* aluminum antimonide (AlSb) (space group P63mc), neutral Sb vacancy defect, under antimony-rich conditions: ML-r2SCAN formation enthalpy 4.00 eV
* AgTiZr4 (space group P4/mmm), neutral Zr vacancy defect, under zirconium-rich conditions: ML-r2SCAN formation enthalpy 2.23 eV
* Pb5As2S8 (space group P-3m1), neutral S vacancy, S-rich: ML-r2SCAN+rVV10 formation enthalpy 1.15 eV
* Cs3GeS3 (space group C2/m), neutral S vacancy defect, under sulfur-rich conditions: ML-r2SCAN formation enthalpy 2.39 eV
* Li3N3SrTc (space group Amm2), neutral N vacancy defect, under nitrogen-rich conditions: ML-r2SCAN formation enthalpy 2.66 eV
* GeO5Sm2 (space group Pnnm), neutral O vacancy defect, under oxygen-rich conditions: ML-r2SCAN formation enthalpy 3.94 eV
* O20Sb12Sn (space group I23), neutral O vacancy defect, under oxygen-rich conditions: ML-r2SCAN formation enthalpy 2.62 eV
* CeIn4NiSb (space group I4mm), neutral Sb vacancy defect, under antimony-rich conditions: ML-r2SCAN+rVV10 formation enthalpy 1.68 eV
* Mn3Ru2Si2SrTa5 (space group P4/nmm), neutral Si vacancy defect, under silicon-rich conditions: ML-r2SCAN formation enthalpy 3.97 eV
* In2MgP4Sn (space group I-42m), neutral P vacancy defect, under phosphorus-rich conditions: ML-r2SCAN formation enthalpy 2.44 eV
* CsInO5Sc2 (space group P-6m2), neutral O vacancy defect, under oxygen-rich conditions: ML-r2SCAN formation enthalpy 4.54 eV
* KMnCl3·2H2O (space group P-1), neutral H vacancy defect, under hydrogen-rich conditions: ML-r2SCAN+U formation enthalpy 2.40 eV
* Hf5N2 (space group C2/c), neutral N vacancy defect, under nitrogen-rich conditions: ML-r2SCAN formation enthalpy 3.99 eV
* Mo2N3 (space group P6322), neutral Mo vacancy defect, under molybdenum-rich conditions: ML-r2SCAN formation enthalpy 4.12 eV
* VPdAs (space group Pnma), neutral As vacancy, As-rich: ML-r2SCAN formation enthalpy 2.59 eV
* CsNa2Se4V (space group I-42m), neutral Se vacancy defect, under selenium-rich conditions: ML-r2SCAN+rVV10 formation enthalpy 2.76 eV
* Al2CaPdPt (space group P4/nmm), neutral Ca vacancy defect, under calcium-rich conditions: ML-r2SCAN formation enthalpy 3.33 eV
* BaGaKO6Te (space group F-43m), neutral K vacancy defect, under potassium-rich conditions: ML-r2SCAN formation enthalpy 5.17 eV
* InSiTe (space group R-3m), neutral In vacancy defect, under indium-rich conditions: ML-r2SCAN+rVV10 formation enthalpy 2.02 eV
* O4PbPt2 (space group P-1), neutral O vacancy defect, under oxygen-rich conditions: ML-r2SCAN formation enthalpy 2.42 eV
* FeGaO6Te (space group P-31c), neutral O vacancy defect, under oxygen-rich conditions: ML-r2SCAN+rVV10 formation enthalpy 3.03 eV
* C6H20CuN4O6 (space group P-1), neutral Cu vacancy defect, under copper-rich conditions: ML-r2SCAN formation enthalpy 2.32 eV
* CaFe4O9 (space group P4/n), neutral Fe vacancy defect, under iron-rich conditions: ML-r2SCAN+U formation enthalpy 6.61 eV
* AlCMoO6Zr (space group P42mc), neutral O vacancy defect, under oxygen-rich conditions: ML-r2SCAN formation enthalpy 5.39 eV